Estimates for ideal, clean interfaces

When α-Ti₃AlC₂(0001) on a hexagonal Ti₂GaC(0001) substrate is calculated with ML-estimated r2SCAN+rVV10, the work of separation per unit area is 4.82 J m⁻².

When Fm-3m Ir(100) on I4/mcm Pt3Ge(101) is calculated with ML-estimated r2SCAN+rVV10, the work of separation per unit area is 4.36 J m⁻².

We ran ML-estimated r2SCAN+rVV10 on L21 Co₂MnAl(100) on a monoclinic Ni₃Sn₄(001) substrate and found that its work of separation per unit area is 3.44 J m⁻².

When rhombohedral antimony telluride (0001) on a cubic carbon(111) substrate is calculated with ML-estimated r2SCAN+rVV10, the work of separation per unit area is 1.47 J m⁻².

When tetragonal dihafnium silicide (001) on a hexagonal AuSn(101̄1) substrate is calculated with ML-estimated r2SCAN+rVV10, the work of separation per unit area is 3.39 J m⁻².

When trigonal titanium ditelluride (0001) on a hexagonal Pt₂B(0001) substrate is calculated with ML-estimated r2SCAN+rVV10, the work of separation per unit area is 1.45 J m⁻².

We ran ML-estimated r2SCAN+rVV10 on cubic vanadium nitride (100) on a cubic strontium oxide (100) substrate (remark: this method failed a lab check: work of separation) and found that its work of separation per unit area is 0.75 J m⁻².

We ran ML-estimated r2SCAN+rVV10 on P6/mmm BaAg5(10-10) on I41/amd TbPO4(100) (remark: this method failed a lab check: work of separation) and found that its work of separation per unit area is 1.02 J m⁻².

When hcp thallium(101̄0) on an orthorhombic Gd₃GaO₆(110) substrate is calculated with ML-estimated r2SCAN+rVV10 (remark: this method failed a lab check: work of separation), the work of separation per unit area is 0.58 J m⁻².

When L21 Co₂FeAl(100) on a cubic indium phosphide (100) substrate is calculated with ML-estimated r2SCAN+rVV10 (remark: this method failed a lab check: work of separation), the work of separation per unit area is 3.27 J m⁻².

We ran ML-estimated r2SCAN+rVV10 on Pmmn Ag3Sn(100) on P63/mmc Ti3AlC2(0001) and found that its work of separation per unit area is 3.56 J m⁻².

When hexagonal rhenium(0001) on a hexagonal barium nickelate (112̄0) substrate is calculated with ML-estimated r2SCAN+rVV10 (remark: this method failed a lab check: work of separation), the work of separation per unit area is 2.2 J m⁻².

When cubic YPt₃(100) on an orthorhombic CaAg(010) substrate is calculated with ML-estimated r2SCAN+rVV10, the work of separation per unit area is 2.95 J m⁻².

When rhombohedral RbLuS₂(101̄4) on a tetragonal lead titanate (210) substrate is calculated with ML-estimated r2SCAN+rVV10, the work of separation per unit area is 1.5 J m⁻².

When hexagonal lithium phosphide (101̄0) on a cubic barium fluoride (111) substrate is calculated with ML-estimated r2SCAN+rVV10, the work of separation per unit area is 0.77 J m⁻².

We ran ML-estimated r2SCAN+rVV10 on L12 VIr₃(111) on a cubic iron(111) substrate and found that its work of separation per unit area is 4.35 J m⁻².

We ran ML-estimated r2SCAN+rVV10 on fluorite calcium fluoride (110) on a cubic rubidium fluoride (100) substrate and found that its work of separation per unit area is 0.45 J m⁻².

We ran ML-estimated r2SCAN+rVV10 on cubic nickel monoaluminide (110) on a rhombohedral Sb₂TeSe₂(0001) substrate (remark: this method failed a lab check: work of separation) and found that its work of separation per unit area is 0.71 J m⁻².

When cubic nickel monoaluminide (111) on a pyrochlore bismuth ruthenate (111) substrate is calculated with ML-estimated r2SCAN+rVV10, the work of separation per unit area is 3.09 J m⁻².

We ran ML-estimated r2SCAN+rVV10 on B2 TbMg(100) on an orthorhombic La₃TaO₇(100) substrate (remark: this method failed a lab check: work of separation) and found that its work of separation per unit area is 1.63 J m⁻².

We ran ML-estimated r2SCAN+rVV10 on tantalum nitride (112̄0) [P6̄2m] on a tetragonal zinc fluoride (101) substrate (remark: this method failed a lab check: work of separation) and found that its work of separation per unit area is 1.52 J m⁻².

When CsCl-type YbPd(110) on a trigonal CaMg₂Sb₂(101̄1) substrate is calculated with ML-estimated r2SCAN+rVV10 (remark: this method failed a lab check: work of separation), the work of separation per unit area is 1.1 J m⁻².

We ran ML-estimated r2SCAN+rVV10 on α-CdP₂(100) on a cubic cesium hexachlorostannate (100) substrate and found that its work of separation per unit area is 0.23 J m⁻².

We ran ML-estimated r2SCAN+rVV10 on orthorhombic Y₃Ge₅(001) on a tetragonal gold(I) iodide (001) substrate (remark: this method failed a lab check: work of separation) and found that its work of separation per unit area is 0.32 J m⁻².

We ran ML-estimated r2SCAN+rVV10 on bcc tantalum(110) on a cubic V₃Ge(110) substrate and found that its work of separation per unit area is 5.27 J m⁻².

We ran ML-estimated r2SCAN+rVV10 on tetragonal yttrium disilicide (001) on a Cu3Au-type PaIr₃(110) substrate and found that its work of separation per unit area is 4.77 J m⁻².

We ran ML-estimated r2SCAN+rVV10 on rhombohedral germanium telluride (112̄0) on a wolframite indium niobate (110) substrate and found that its work of separation per unit area is 0.74 J m⁻².

We ran ML-estimated r2SCAN+rVV10 on the WSi-terminated pentatungsten trisilicide (110)/lanthanum(111) interface (remark: this method has passed no lab check, and failed one on pairs that react) and found that its interface separation energy is 3.01 J m⁻².

We ran ML-estimated r2SCAN+rVV10 on cubic PtSn₂(111) on a rhombohedral SmSI(0001) substrate (remark: this method failed a lab check: work of separation) and found that its work of separation per unit area is 0.35 J m⁻².

We ran ML-estimated r2SCAN+rVV10 on trigonal silicon ditelluride (101̄0) on a hexagonal SrAgP(0001) substrate (remark: this method failed a lab check: work of separation) and found that its work of separation per unit area is 1.13 J m⁻².

When fcc gold(111) on a 413 MAX phase AlTi₄N₃(0001) substrate is calculated with ML-estimated r2SCAN+rVV10, the work of separation per unit area is 4.74 J m⁻².

We ran ML-estimated r2SCAN+rVV10 on R-3m LiPb(01-12) on P63/mmc Tc(10-10) and found that its work of separation per unit area is 2.28 J m⁻².